Predictions of a model fitted to DFT for known or invented materials (not first-principles results).

When Sr<sub>3</sub>Y<sub>2</sub>P<sub>4</sub>(11-1) [C2/c] is calculated with ML-r2SCAN, the adsorption energy E<sub>ads</sub> of F at the r2SCAN level is -2.05 eV.